Estimates, from a fitted model

Columns: ML-estimated band gap [electronvolts]; ML-estimated melting point [K]; ML-estimated bulk modulus [gigapascals]; ML-estimated thermal conductivity [W/(m K)]
Sr3As4In2 [Pnnm, No. 58] = 0.79 1469 46 1.5
Er2Si1.7Ge0.3O7 = 6.58 1984 170 3.1
SrSnN2 = 1.83 1701 130 7.5
Tl2Ga2Se0.97I0.03S3 [C2/c, No. 15] = 2.51 1006 31 0.70
Ba6ZrHg6S14 [I4/mcm, No. 140] = 2.22 1267 40 0.43
Cd0.04Ga0.98Te0.02As0.96 = 1.34 1368 72 14
SiAg2HgTe4 = 0.90 911 39 0.50
Sn0.08Pb0.92S = 0.47 1236 51 1.3
Mn0.5225Zn0.5225Ge1.002Cu2.207O4 = 2.24 1325 110 2.2
LuTlS2 = 1.94 1614 52 1.4
RbAgSe = 1.41 1096 28 0.9
AuO2H6SeCl3 [Pbcm, No. 57] = 2.76 382 15 0.9
Al2Zn4In2WO12 = 3.68 1864 180 5.0
Al7Sb3P4 = 1.79 1630 75 17
As3Hg2Cl = 1.40 702 37 0.9
Ni0.5Cu0.5Cr2O4 = 2.08 1907 170 5.5
MgGa2SnAs2P2 = 1.69 1220 69 5.4
Tl1.9Na0.1SnAs2S6 = 1.74 736 25 0.69
BaCu3O3 = 1.85 1324 66 1.4
Pb0.93Fe0.07S = 0.81 1145 44 0.9
Sm2WS2O10 = 3.77 1267 79 1.7
Gd0.95Eu0.05FeO3 = 2.19 2036 180 4.4
K2P2PtO7 [C2/c, No. 15] = 2.92 1028 36 2.5
GdBiSbClO4 [P4/mmm] = 2.19 1329 75 1.8
KZr2P1.5As1.5O12 [R-3c] = 5.24 1676 68 3.4
Y2Ge2Te4S = 0.69 1250 41 0.73
Sr2CoSi2S7 = 2.61 1399 47 1.3
Gd0.01Ho0.99P5O14 = 7.72 1139 51 2.5
Zn0.9479Cd0.0193Bi0.0416Se0.9912 = 2.32 1566 61 4.9
SrIBr (strontium bromide iodide) = 5.54 944 25 0.74
CoBr1.84Cl0.16 = 3.60 767 17 1.9
InSiAgSe4 = 2.17 1080 37 0.75